formula	symmetry	theory	shear modulus [GPa]
FrBa2Cr3Pb2F18	I4/mmm	ML-r²SCAN+U+rVV10	25
RaSr8Hg8Se2S15	I4/m	ML-r2SCAN	17